# ML estimates for materials that may not exist (not first-principles results)

Compound & Symmetry & Case & Theory & Remark & Result \\
\hline
O$_{2}$Sr & C2/c & O-site N (NO) & ML-hybrid DFT (HSE06) & further charges may be stable & E(0/+) - E$_{VBM}$ 1.44 eV \\
β-AlGaO$_{3}$/β-Al$_{0.75}$In$_{0.5}$Ga$_{0.75}$O$_{3}$ heterojunction grown on β-Ga$_{2}$O$_{3}$(010) & - & - & an ML model of a dielectric-dependent hybrid + SOC & this method failed a lab check & valence band offset of the first layer with respect to the second layer -0.05 eV \\
amorphous NbAsTe (atomic ratio Nb:As:Te = 17:60:23) & - & - & ML-r²SCAN+rVV10 & a learned potential made the glass & formation energy per atom -0.10 eV atom⁻¹ \\
BaAg$_{5}$ (10-10) (P6/mmm)/Ba$_{2}$ZrO$_{4}$ (001) (I4/mmm) Schottky contact & - & - & ML-r²SCAN+rVV10 with HSE06 band edges & this method failed a lab check & n-type SBH 1.41 eV \\
HfSeSi$_{5}$Zr$_{3}$ & Cmcm & - & ML-DFT (r2SCAN) & - & shear modulus 90 GPa \\
PbTiO$_{3}$ (100) (P4mm) on a BaI$_{2}$ (001) (Pnma) substrate & - & - & ML-r²SCAN+rVV10 with HSE06 band edges & - & valence band offset of the film with respect to the substrate -0.63 eV \\
Ga$_{4}$Pd & I4/m & - & ML-DFT (r2SCAN) & - & shear modulus 15.6 GPa \\
BiSc2O4 & Fd-3m & - & ML-DFT (r2SCAN) & - & plasma frequency 2.33 eV \\
amorphous FeZrCo (atomic ratio Fe:Zr:Co = 74:18:8) & - & - & ML-DFT (r2SCAN) & a learned potential made the glass; the modulus is about 15% above a fully relaxed glass's & tensile modulus 125 GPa \\
monolayer SnSe2 on Pt3Sn(111) & - & - & ML-r²SCAN+rVV10 with HSE06 band edges & this method failed a lab check & n-type SBH 0.01 eV \\
Nb$_{2}$SnTa & P4/mmm & (001) slab & ML-r²SCAN+rVV10 & - & E$_{vac}$ − E$_{F}$ 4.63 eV \\
Ni5SiAs & P4/mmm & - & ML-DFT (PBEsol) & - & heat of formation -0.42 eV atom⁻¹ \\
Cd4AlPTe4 & F-43m & - & ML-DFT (r2SCAN) & - & optical dielectric constant calculated with r2SCAN 7.90 \\
CoSi$_{2}$Sn$_{2}$ & C2/m & - & ML-DFT (r2SCAN) & - & electron-phonon resistivity at 300 K 24.5 μΩ cm \\
amorphous Zr$_{18.7}$P$_{6.6}$Ti$_{4.3}$Ga$_{3.3}$O$_{67.2}$ & - & - & ML-r²SCAN+rVV10 & a learned potential made the glass & tensile modulus 105 GPa \\
Li$_{5}$O$_{5}$Ta & C2/m & (100) slab, from the bulk band edges & ML-DFT (r2SCAN) & - & IP 5.13 eV \\